Approximate values: calculated results with some random noise added.

Our approximate hybrid DFT (HSE06) estimate of the (+2/0) transition level below the conduction band for F on O's site next to Sn on Ga's site in beta-Ga2O3 (C2/m) is 0.58 eV.
Approximate hybrid DFT (HSE06) | In_Sn–F_O in rutile O2Sn (P4_2/mnm, tetragonal) | binding energy E_b ((F_O–In_Sn)^{0} formed from F_O^{+1} + In_Sn^{-1}, > 0 is attractive) | about 0.7 eV
In the case of Ba-doped Cu at 650 K, the ΔG_seg (bulk → GB) from approximate DFT (r2SCAN) is -2.2 eV.
For a system consisting of Sr on Hf's site next to Ti on Hf's site in monoclinic HfO2 (P21/c) (remark: the host may rearrange around Sr_Hf–Ti_Hf(+1); a lower state of Sr_Hf–Ti_Hf(+1) may be missing; the host may rearrange around Sr_Hf–Ti_Hf(0)), the approximate hybrid DFT (HSE06) (+1/0) donor level below the conduction band is 5.58 eV.
Method: approximate hybrid DFT (HSE06); property: binding energy E_b (neutral pair from neutral constituents, > 0 is attractive); structure: N_O–Ag_Zn in OZn; value: about 1.28 eV.
The dopant energy on the As sublattice deep inside In0.5Ga0.5As, relative to the primary interface site for bismuth occupying the arsenic site at the boundary between the In0.5Al0.5As layer and the underlying In0.5Ga0.5As(001) (areal density 1.44 × 10¹⁴ cm⁻²), according to approximate DFT (r2SCAN), is about 0.0 eV.
In the approximate DFT (r2SCAN) description of B substituting for Al or Ga at the Al0.25Ga0.75As/GaAs(001) interface (areal density 0.78 × 10¹⁴ cm⁻²), the band offset shift (Al0.25Ga0.75As − GaAs) is -0.01 eV.
Question: For the B-for-Si substitution in layer 1 of a-Ti0.50Si0.50/Si interface sample 14 (site 3, NN: 4 Ti + 2 Si), what is the energy of segregation from the bulk in approximate r2SCAN (VASP, relaxed, force limit: 0.01)? Answer: 0.67 eV.
When Mg on C's site next to interstitial C in C (Fd-3m) (remark: Mg_C–C_i(0) has rearranged away from the named sites) is treated with approximate hybrid DFT (HSE06), the metastable (0/-1) acceptor level below the conduction band is 2.40 eV.
The approximate hybrid DFT (HSE06) energy with respect to the main interfacial site when replacing Si in the silicon interior for the Si/Si0.75Ge0.25(001) heterostructure with C replacing an interfacial Ge or Si atom (areal density 1.66 × 10¹⁴ cm⁻²) (remark: the alloy is an ordered stand-in) is 0.0 eV.
For Ga_Zr–F_O in monoclinic O2Zr, the E_rel (lowest found at r = 4.91 Å, q = 0, zero at the nearest pair) at the approximate DFT (r2SCAN) level of theory is 0.27 eV.
Checked the approximate hybrid DFT (HSE06) E_mig within the (0 0 1) plane for In migration by the interstitial mechanism in La2O3 (P-3m1, hexagonal, charge +3) (remark: The lowest form's or the saddle's largest moves, in the smaller cell and then in HSE06, add up to over 0.8 Å, so HSE06's value is less sure) and got 1.0 eV.
